Machine-learning estimates for possibly hypothetical materials (not simulated directly).

ML-DFT-r2SCAN gives amorphous As oxynitride with 27% N (remark: a learned potential made the glass) an estimated gap with tail states of 2.43 eV.
ML-r2SCAN+D3 predicts that non-crystalline Ge20S24Al5Se28Te23 (remark: a learned potential made the glass) has an estimated gap without tail states of 1.45 eV.
ML-DFT-HSE06 predicts that amorphous Sb37Si9Te54 (remark: a learned potential made the glass) has an estimated gap without tail states of 1.35 eV.
ML-DFT-r2SCAN gives Si$_{17.9}$Sc$_{16}$La$_{2.6}$O$_{63.6}$ glass (remark: a learned potential made the glass) an estimated gap with tail states of 4.32 eV.
ML-DFT-r2SCAN predicts that Si$_{22.8}$Al$_{9.4}$Sr$_4$O$_{63.8}$ glass (remark: a learned potential made the glass) has an estimated gap with tail states of 4.55 eV.
ML-DFT-HSE06 gives Y$_{12.6}$Al$_{10.5}$Ta$_{6.8}$Si$_{6.1}$O$_{64}$ glass (remark: a learned potential made the glass) an estimated gap with tail states of 5.24 eV.
ML-r2SCAN+D3 predicts that AsPTe glass (atomic ratio As:P:Te = 29:12:59) (remark: a learned potential made the glass) has an estimated gap without tail states of 0.95 eV.
ML-r2SCAN+D3 gives GeSiSbTeSe glass (atomic ratio Ge:Si:Sb:Te:Se = 11:14:30:29:16) (remark: a learned potential made the glass) an estimated gap without tail states of 1.16 eV.
ML-DFT-r2SCAN predicts that amorphous Si46Mg32Mn22 oxide (remark: a learned potential made the glass) has an estimated gap with tail states of 2.92 eV.
ML-DFT-r2SCAN gives La$_{19.4}$Ta$_{15.3}$O$_{61.4}$N$_{3.9}$ glass (remark: a learned potential made the glass) an estimated gap with tail states of 3.65 eV.
ML-DFT-HSE06 gives Ta$_{16.3}$Si$_{14.3}$Al$_{4.2}$O$_{44.3}$N$_{20.9}$ glass (remark: a learned potential made the glass) an estimated gap with tail states of 3.36 eV.
ML-r2SCAN+D3 predicts that AsSeS glass (atomic ratio As:Se:S = 18:32:50) (remark: a learned potential made the glass) has an estimated gap without tail states of 1.91 eV.
ML-DFT-r2SCAN gives Si$_{14.4}$La$_{9.4}$Ta$_{8.7}$Ti$_1$O$_{66.6}$ glass (remark: a learned potential made the glass) an estimated gap with tail states of 3.91 eV.
ML-DFT-r2SCAN gives Ga$_{29.4}$La$_{5.9}$Ti$_{3.9}$O$_{60.8}$ glass (remark: a learned potential made the glass) an estimated gap with tail states of 3.39 eV.
ML-DFT-r2SCAN gives Si$_{29.4}$La$_{7.4}$O$_{50}$N$_{13.3}$ glass (remark: a learned potential made the glass) an estimated gap with tail states of 3.53 eV.
ML-r2SCAN+D3 predicts that GaSiS glass (atomic ratio Ga:Si:S = 6:12:82) (remark: a learned potential made the glass) has an estimated gap without tail states of 2.22 eV.
ML-DFT-HSE06 predicts that GeTe glass (atomic ratio Ge:Te = 56:44) (remark: a learned potential made the glass) has an estimated gap without tail states of 1.25 eV.
ML-DFT-r2SCAN predicts that Y$_{16}$Si$_{11.5}$Ta$_{7.3}$O$_{65.2}$ glass (remark: a learned potential made the glass) has an estimated gap with tail states of 4.15 eV.
ML-DFT-r2SCAN gives amorphous Mg61Al29Si10 oxide (remark: a learned potential made the glass) an estimated gap with tail states of 3.71 eV.
ML-r2SCAN+D3 predicts that amorphous As23Sb19Si8Te40Se10 (remark: a learned potential made the glass) has an estimated gap without tail states of 1.18 eV.
ML-DFT-HSE06 predicts that amorphous As68Ge9Se23 (remark: a learned potential made the glass) has an estimated gap without tail states of 1.76 eV.
ML-DFT-HSE06 predicts that Al$_{18.1}$Si$_{14.6}$Ta$_{5.8}$O$_{43.1}$N$_{18.5}$ glass (remark: a learned potential made the glass) has an estimated gap with tail states of 3.84 eV.
ML-DFT-HSE06 predicts that Si$_{30.2}$Y$_{2.7}$Al$_1$O$_{66}$ glass (remark: a learned potential made the glass) has an estimated gap with tail states of 6.17 eV.
ML-DFT-HSE06 predicts that amorphous Sr54Mg32Si14 oxide (remark: a learned potential made the glass) has an estimated gap with tail states of 4.38 eV.